Estimates, from a fitted model

Columns: ML-estimated formation energy [eV per atom]; ML-estimated volume per atom [Å^3]
KRb2PuCl6: -2.3, 34.0
Nb6Am4CuO22: -3.1, 12.62
U3Na6As8: -0.74, 23.8
K2S7U2: -1.5, 26.1
WPu3: -0.03, 22.5
Na4USe5: -1.3, 25.8
Zr14NiU4 (P4/mnc): -0.09, 22.7
U2O2Se: -2.9, 18.25
AcIO: -3.1, 27.3
Tb5Am4: -0.08, 30.7
Th4B23Co6 (C2/m): -0.55, 9.72
Y2.7Np0.3Fe5O12: -2.6, 11.94
U1.88Ti1.12O6: -3.6, 12.60
La0.51Th0.49Cu2: -0.21, 20.0
PoBr2: -0.45, 34.0
Th2MnN3: -1.6, 14.55
PaI4: -1.1, 40.0
NpPt2: -0.9, 18.71
Fe3Np: -0.04, 14.46
Zr0.8Np0.2Br3.23: -1.7, 31.8
OsU: -0.23, 19.25
ThSeS: -2.1, 23.6
NiUO4: -2.6, 12.05